* film of rhombohedral PdCoO2(01-12) on cubic ScAl3(111): ML-r²SCAN+rVV10 (remark: this method failed a lab check) work per unit area to separate the interface into two free surfaces 2.94 J/m²
* film of B1 NdTe(100) on PtGa2(110) [Fm-3m], lattice match 2: ML-r²SCAN+rVV10 (remark: this method failed a lab check) work per unit area to separate the interface into two free surfaces 1.48 J/m²
* film of cubic Y2Ti2O7(100) on rhombohedral LaCuO2(01-12): ML-r²SCAN+rVV10 (remark: this method failed a lab check) work per unit area to separate the interface into two free surfaces 1.26 J/m²
* Fm-3m KH(100) on P63/mmc InGaO3(0001): ML-r²SCAN+rVV10 (remark: this method failed a lab check) work per unit area to separate the interface into two free surfaces 0.61 J/m²
* film of tetragonal LaOCl(001) on tetragonal Sr4As2O(001): ML-r²SCAN+rVV10 (remark: this method failed a lab check) work per unit area to separate the interface into two free surfaces 0.41 J/m²
* film of rhombohedral MgAl2Se4(0001) on cubic Si(100), lattice match 3: ML-r²SCAN+rVV10 (remark: this method failed a lab check) work per unit area to separate the interface into two free surfaces 0.27 J/m²
* Pmn21 AgCu2PS4(010) on P63mc GaN(11-20), fit 2: ML-r²SCAN+rVV10 (remark: this method failed a lab check) work per unit area to separate the interface into two free surfaces 0.85 J/m²
* film of monoclinic Al2O3(100) on orthorhombic GeS(100): ML-r²SCAN+rVV10 (remark: this method failed a lab check) work per unit area to separate the interface into two free surfaces 0.38 J/m²
* film of half-Heusler NbFeSb(110) on tetragonal CuBSe2(101): ML-r²SCAN+rVV10 (remark: this method failed a lab check) work per unit area to separate the interface into two free surfaces 1.86 J/m²
* film of trigonal TiS2(0001) on cubic GaAs(110), lattice match 2: ML-r²SCAN+rVV10 (remark: this method failed a lab check) work per unit area to separate the interface into two free surfaces 0.26 J/m²
* film of rhombohedral Bi(01-12) on Fe2P-type Pd2Si(10-10): ML-r²SCAN+rVV10 (remark: this method failed a lab check) work per unit area to separate the interface into two free surfaces 1.53 J/m²
* film of cubic CaO(100) on face-centered cubic Pt(111): ML-r²SCAN+rVV10 (remark: this method failed a lab check) work per unit area to separate the interface into two free surfaces 1.37 J/m²
* film of tetragonal CuGaS2(110) on cubic Y2O3(110): ML-r²SCAN+rVV10 (remark: this method failed a lab check) work per unit area to separate the interface into two free surfaces 1.52 J/m²
* film of hexagonal Ta5N6(0001) on orthorhombic AlGaN2(010) [wurtzite (10-10)]: ML-r²SCAN+rVV10 (remark: this method failed a lab check) work per unit area to separate the interface into two free surfaces 2.56 J/m²
* film of cubic Si(100) on tetragonal NbO2(101): ML-r²SCAN+rVV10 (remark: this method failed a lab check) work per unit area to separate the interface into two free surfaces 1.77 J/m²
* film of wurtz-stannite Cu2MgSiSe4(110) on hexagonal Zn(0001), lattice match 2: ML-r²SCAN+rVV10 (remark: this method failed a lab check) work per unit area to separate the interface into two free surfaces 0.53 J/m²
* film of trigonal SiO2(10-10) on face-centered cubic Pt(100): ML-r²SCAN+rVV10 (remark: this method failed a lab check) work per unit area to separate the interface into two free surfaces 2.67 J/m²
* film of rhombohedral LaSb5O12(10-14) on rhombohedral LiNbO3(11-20): ML-r²SCAN+rVV10 (remark: this method failed a lab check) work per unit area to separate the interface into two free surfaces 1.32 J/m²
* Fm-3m Co(111) on Pnma Zr3N4(100): ML-r²SCAN+rVV10 (remark: this method failed a lab check) work per unit area to separate the interface into two free surfaces 2.43 J/m²
* film of trigonal Sb2Te(0001) on α-GaF3(01-12): ML-r²SCAN+rVV10 (remark: this method failed a lab check) work per unit area to separate the interface into two free surfaces 0.21 J/m²
* film of tetragonal CuAl2(110) on tetragonal TiAl(110): ML-r²SCAN+rVV10 (remark: this method failed a lab check) work per unit area to separate the interface into two free surfaces 2.90 J/m²
* film of orthorhombic Ta5B6(010) on tetragonal Rb2HgO2(001): ML-r²SCAN+rVV10 (remark: this method failed a lab check) work per unit area to separate the interface into two free surfaces 0.74 J/m²
* P4/mmm TiAlN2(001) [rock salt (100)] on Fddd RuAl2(001): ML-r²SCAN+rVV10 (remark: this method failed a lab check) work per unit area to separate the interface into two free surfaces 2.62 J/m²
* P-3m1 La2O2Se(0001) on I-42d ZnGeP2(110): ML-r²SCAN+rVV10 (remark: this method failed a lab check) work per unit area to separate the interface into two free surfaces 0.81 J/m²